Surrogate-model predictions

With surrogate r²SCAN+rVV10, we obtain for trigonal ZrTe₂(0001)/body-centered tetragonal In(101) a work per unit area to separate the interface into two free surfaces of 0.5 J m-2.
Calculations on hexagonal YCu₅(0001)/γ′-Cu₃Al(001) with surrogate r²SCAN+rVV10 yield a work per unit area to separate the interface into two free surfaces of 3.34 J m-2.
Calculations on tetragonal ZrH₂(101)/tetragonal Tb₂O₂Te(103) with surrogate r²SCAN+rVV10 (remark: this method failed a lab check: work of separation) yield a work per unit area to separate the interface into two free surfaces of 1.25 J m-2.
Calculations on bcc Cr(110)/AuCu3-type TmIn₃(110) with surrogate r²SCAN+rVV10 yield a work per unit area to separate the interface into two free surfaces of 2.6 J m-2.
With surrogate r²SCAN+rVV10, we obtain for hexagonal Ti(101̄1)/perovskite YScO₃(110) (remark: this method failed a lab check: work of separation) a work per unit area to separate the interface into two free surfaces of 2.41 J m-2.
With surrogate r²SCAN+rVV10, we obtain for Al₃Sc(111) on top of B-terminated MoB₂(0001) (rhombohedral MoB₂ type) (remark: this method has passed no lab check, and failed one on pairs that react) a reversible work per unit area to separate the interface into two free surfaces of 3.02 J m-2.
With surrogate r²SCAN+rVV10, we obtain for hexagonal Cr₂AlC(0001)/monoclinic Pt₃Si(110) a work per unit area to separate the interface into two free surfaces of 4.96 J m-2.
With surrogate r²SCAN+rVV10, we obtain for Os(0001) on top of WC-terminated W₂C(110) (ζ-Fe2N type) (remark: this method has passed no lab check, and failed one on pairs that react) a reversible work per unit area to separate the interface into two free surfaces of 4.73 J m-2.